Surrogate-model predictions (not calculations)

Calculations on Sb3AsSe3 (R3m, no. 160) with ML-r2SCAN+rVV10 yield a predicted band-gap energy of 0.0 eV.
Calculations on Zr2VSe2(10-14) (R-3m, no. 166) with ML-DFT (r2SCAN) yield an energy of hydrogen adsorption with the regularized-restored SCAN (r²SCAN) functional of -0.6 eV.
With ML-RPBE, we obtain for EuPdGe3(110) (I4mm, no. 107) a DFT (RPBE) adsorption energy for H* of 0.0 eV.
Calculations on glassy Se0.9Ag0.06Li0.04 with ML-r2SCAN+rVV10 (remark: a learned potential made the glass) yield an elastic modulus (E) of 16 GPa.
With ML-DFT (PBEsol), we obtain for the (101) surface of SnCu2O4 (I41/a) a surface energy γ of 1.5 J/m².
With ML-DFT (r2SCAN), we obtain for amorphous SiO2/HfO2 with an oxide layer of 75% C and 25% Ba (remark: a learned potential made the glass; this method failed a lab check; the HfO2 is largely crystalline) a Vt shift of -0.97 V.
With ML-r2SCAN+rVV10 with HSE06 band edges, we obtain for GaPO4(10-10) [P3121]/GeSb2Te4(0001) [R-3m] a band offset VBM(GaPO4) − VBM(GeSb2Te4) of -5.5 eV.
Calculations on a BaxSr1−xHfO3 (x = 0.5)/SrSnO3 heterostructure on BaZrO3(001) with an ML model of a dielectric-dependent hybrid + spin-orbit coupling (remark: this method failed a lab check) yield a band offset VBM(Ba0.5Sr0.5HfO3) − VBM(SrSnO3) of 0.1 eV.
Calculations on glassy Hf0.51Si0.36Ti0.13O2 with ML-r2SCAN+rVV10 (remark: a learned potential made the glass) yield an elastic modulus (E) of 104 GPa.
Calculations on glassy Te0.87Ta0.13 with ML-r2SCAN with HSE06's shift (remark: a learned potential made the glass; this method failed a lab check) yield a predicted Tauc gap energy ET of 0.7 eV.
With ML-HSE06 + spin-orbit coupling, we obtain for a GaAs1−xSbx (x = 0.9375)/In0.0625Al0.75Ga0.1875As0.125Sb0.875 heterostructure on GaSb(001) (remark: this method failed a lab check) a band offset VBM(GaAs0.0625Sb0.9375) − VBM(In0.0625Al0.75Ga0.1875As0.125Sb0.875) of 0.4 eV.
Calculations on Pr4O4Se3 (Amm2, no. 38) with ML-DFT (r2SCAN) yield a hole eff. mass of 0.7 m_0.
With ML-r2SCAN+rVV10, we obtain for Y2Cr3O12(001) (C222, no. 21) a VBM depth below vacuum of 8.2 eV.
Calculations on Bi on the Ag site (Bi_Ag) in AgBiTeSe (Cc, no. 9) (in the growth limit that most favours this defect) with ML-r2SCAN+rVV10 with HSE06 band edges (remark: further charges may be stable) yield a defect formation enthalpy with the Fermi energy at midgap of 0.7 eV.
Calculations on Sr2NF(0001) (R-3m, no. 166) with ML-DFT (r2SCAN) yield a VBM depth below vacuum of 3.2 eV.
Calculations on RbNaTe5 (Cm, no. 8) with ML-DFT (r2SCAN) yield a K0 of 15 GPa.